Values estimated by a neural network (not first-principles results):

formula & method & remark & Young's modulus [GPa] \\
\hline
a-Ta19.6Al8.6Ba5O66.8 & ML-r2SCAN+rVV10 & a learned potential made the glass & 84 \\